Estimates for ideal, clean interfaces

Calculations on MgPdF6(01-12) (R-3) with a Cr3C2(001) (Pnma) overlayer with ML-estimated r2SCAN+rVV10 (remark: this method failed a lab check: work of separation) yield a work of separation of 4.4 J/m².

With ML-estimated r2SCAN+rVV10, we obtain for Ti3Al(0001) (P63/mmc) with a SrPd2(111) (Fd-3m) overlayer a work of separation of 2.6 J/m².

Calculations on the Rh(111)/caesium chloride-type RuSi(110) interface with ML-estimated r2SCAN+rVV10 (remark: this method has passed no lab check, and failed one on pairs that react) yield a work of separation of 4.6 J/m².

With ML-estimated r2SCAN+rVV10, we obtain for the Ti(0001)/ilmenite-type ZnTiO3(0001) interface (remark: this method failed a lab check: a work of adhesion's change between two substrates) a work of separation of 2.4 J/m².

With ML-estimated r2SCAN+rVV10, we obtain for Im-3m Na(110) on F-43m TbNiSb(110) (remark: this method failed a lab check: work of separation) a work of separation of 1.1 J/m².

Calculations on Ag(110) (Fm-3m) with a Pt(100) (Fm-3m) overlayer with ML-estimated r2SCAN+rVV10 yield a work of separation of 3.3 J/m².

With ML-estimated r2SCAN+rVV10, we obtain for the Al(001)/Ta-terminated ε-Fe2N-type Ta2N(10−11) interface (remark: this method has passed no lab check, and failed one on pairs that react) a work of separation of 3.9 J/m².

Calculations on Li2Te(110) (Fm-3m) with a SiC2N4(100) (Pn-3m) overlayer with ML-estimated r2SCAN+rVV10 yield a work of separation of 1.2 J/m².

Calculations on Mo(110) (Im-3m) with a CuAl2(211) (I4/mcm) overlayer with ML-estimated r2SCAN+rVV10 yield a work of separation of 4 J/m².

With ML-estimated r2SCAN+rVV10, we obtain for LaPb3(100) (Pm-3m) with a Ta2Se(001) (P4/nmm) overlayer a work of separation of 0.9 J/m².

With ML-estimated r2SCAN+rVV10, we obtain for Ba2SnO4(001) (I4/mmm) with a MnPd(001) (P4/mmm) overlayer (remark: this method failed a lab check: work of separation) a work of separation of 1.2 J/m².

With ML-estimated r2SCAN+rVV10, we obtain for Cu2CdSnTe4(103) (I-42m) with a TiAl(110) (P4/mmm) overlayer (remark: this method failed a lab check: work of separation) a work of separation of 1.8 J/m².

Calculations on Cs2O(10-14) (R-3m) with an YGe(001) (Cmcm) overlayer with ML-estimated r2SCAN+rVV10 (remark: this method failed a lab check: work of separation) yield a work of separation of 1.2 J/m².

Calculations on Ni3S2(01-12) (R32) with a Ti3AlC(111) (Pm-3m) overlayer with ML-estimated r2SCAN+rVV10 yield a work of separation of 3.6 J/m².

With ML-estimated r2SCAN+rVV10, we obtain for TiSe(10-10) (P63/mmc) with a NdHg(100) (Pm-3m) overlayer a work of separation of 1.7 J/m².

With ML-estimated r2SCAN+rVV10, we obtain for Mo2C(111) (Pbcn) with a LaZn5(11-21) (P6/mmm) overlayer a work of separation of 3.3 J/m².

Calculations on Zr3O(0001) (R-3c) with a MoO2(10-1) (P21/c) overlayer with ML-estimated r2SCAN+rVV10 yield a work of separation of 4 J/m².

With ML-estimated r2SCAN+rVV10, we obtain for Na2O(111) (Fm-3m) with a CrSb(10-10) (P63/mmc) overlayer (remark: this method failed a lab check: work of separation) a work of separation of 0.4 J/m².

With ML-estimated r2SCAN+rVV10, we obtain for Fd-3m LuRh2(100) on Pnma HfSi(210) a work of separation of 3.5 J/m².

Calculations on Ag3Sn(001) (Pmmn) with a W(100) (Im-3m) overlayer with ML-estimated r2SCAN+rVV10 yield a work of separation of 3.4 J/m².

With ML-estimated r2SCAN+rVV10, we obtain for Sr3BiN(110) (Pm-3m) with a Gd2Ti2O7(110) (Fd-3m) overlayer a work of separation of 1.3 J/m².

With ML-estimated r2SCAN+rVV10, we obtain for NaO(10-10) (P-62m) with an AgGaTe2(110) (I-42d) overlayer a work of separation of 1 J/m².

Calculations on 4H SiC(10-10) with a RbErO2(0001) (R-3m) overlayer with ML-estimated r2SCAN+rVV10 yield a work of separation of 0.5 J/m².

Calculations on CaO(100) (Fm-3m) with a ThSe(100) (Fm-3m) overlayer with ML-estimated r2SCAN+rVV10 (remark: this method failed a lab check: work of separation) yield a work of separation of 0.5 J/m².

With ML-estimated r2SCAN+rVV10, we obtain for Ba3As2O8(01-12) (R-3m) with a Re(0001) (P63/mmc) overlayer (remark: this method failed a lab check: work of separation) a work of separation of 0.9 J/m².

Calculations on the Fe(110)/β-NaFeO2-type LiGaO2(100) interface with ML-estimated r2SCAN+rVV10 (remark: this method failed a lab check: a work of adhesion's change between two substrates) yield a work of separation of 2 J/m².

Calculations on HfB2(10-11) (P6/mmm) with a W(111) (Im-3m) overlayer with ML-estimated r2SCAN+rVV10 yield a work of separation of 4.1 J/m².

Calculations on I-4 Cu2ZnSnSe4(100) on P4/nmm SrHCl(001) with ML-estimated r2SCAN+rVV10 yield a work of separation of 0.2 J/m².

With ML-estimated r2SCAN+rVV10, we obtain for DyCl3(010) (Cmcm) with a NiCl2(0001) (R-3m) overlayer a work of separation of 0.2 J/m².

With ML-estimated r2SCAN+rVV10, we obtain for ZnSiO3(100) (C2/c) with a Sm2O2S(0001) (P-3m1) overlayer a work of separation of 1.2 J/m².

With ML-estimated r2SCAN+rVV10, we obtain for InP(100) (F-43m) with a Co2FeAl(100) (Fm-3m) overlayer (remark: this method failed a lab check: work of separation) a work of separation of 3.3 J/m².

Calculations on YGe3(021) (Cmcm) with a HfH2(101) (I4/mmm) overlayer with ML-estimated r2SCAN+rVV10 yield a work of separation of 1.8 J/m².